Machine-learning estimates for known or invented materials (not simulated directly).

Within ML-r2SCAN, Ni2K2O3 in P63/mmc is found to have a volume of 16.3 Å³/atom.

Within ML-r2SCAN, YSn6Sb2PdPt9Rh in I-4m2 is found to have a resistivity times mean free path along worst axis of 67 ×10⁻¹⁶ Ω m².

Cd3BeSe4 in I-42m was studied in ML-r2SCAN, where its mean phonon frequency equals 167 cm-1.

La3Ga2Si3N9 in P1 was studied in ML-r2SCAN shifted to the HSE06 gap, where its onset of direct absorption at 1 per μm equals 3.98 eV.

CrWB3 in Cmcm was studied in ML-r2SCAN, where its elastic constant (C13) equals 160 GPa.

Within ML-r2SCAN+U, NiBi3Rh6 in Cmmm is found to have an elastic constant (C33) of 231 GPa.

Within ML-r2SCAN, Mn3Nb6V5Fe2 in R3m is found to have an absorption of a small sphere in water (400 to 700 nm) of 10.2 μm²/μm³.

V2RuGe6 in P4mm was studied in ML-r2SCAN, where its spin polarisation of current equals -10 %.

MnPt6Sb in Fm-3m was studied in ML-r2SCAN, where its lowest plasmon equals 21.2 eV.

C18H12N6PdS4 in P-1 was studied in ML-r2SCAN+rVV10, where its elastic constant (C66) equals 6.5 GPa.

Within ML-r2SCAN, Hf6CoZn5 in Immm is found to have a lowest plasma frequency of 1.80 eV.

LiIn4Ag3Br8Cl8 in Cm was studied in ML-r2SCAN shifted to the HSE06 gap, where its refractive index at 589 nm (along c) equals 1.90.

Within ML-r2SCAN+rVV10 shifted to the HSE06 gap, CsIBr4 in I4/mcm is found to have a refractive index at 589 nm (across c) of 2.24.

Within ML-r2SCAN, CaSr3Sn2 in Pmc21 is found to have a largest clamped film e31f of 0.191 C/m².

B2 YbRh was studied in ML-r2SCAN, where its plasmonic quality −ε1/ε2 at 633 nm equals 0.55.

Within ML-r2SCAN, Au2Pt3SnGa4 in P-4m2 is found to have a lowest plasma frequency of 4.40 eV.

Within ML-r2SCAN shifted to the HSE06 gap, MgWO3F2 in Fdd2 is found to have a predicted onset above band gap of 0.126 eV.

Cs3V3P2 in R-3m was studied in ML-r2SCAN+rVV10, where its hole mass (along c) equals 2.64 m_e.

Within ML-r2SCAN+rVV10, KBr (001) with a Sb (0001) overlayer (remark: this method failed a lab check) is found to have a work of adhesion (at most twice the metal's surface energy) of 0.207 J/m².

Within ML-r2SCAN+rVV10, TaTe2 (20-1) (C2/m) deposited on CaPtF6 (01-12) (R-3) is found to have an interface dipole of -0.45 eV.

Sc2Cr4Fe3Si7As in P63/mmc was studied in ML-r2SCAN, where its interband ε2 (1.25 eV) equals 27.8.

ordered Cr3In0.5Ga0.5SeS5 in P21 was studied in ML-r2SCAN + SOC, where its conduction spin splitting coefficient α equals 0.0735 eV Å.

Within ML-r2SCAN+rVV10, Er5In4Bi3Sb3As in R3m is found to have a states at the Fermi level of 0.119 per eV per atom.

laurionite-type barium chloride hydroxide was studied in ML-r2SCAN, where its density equals 3.98 g/cm³.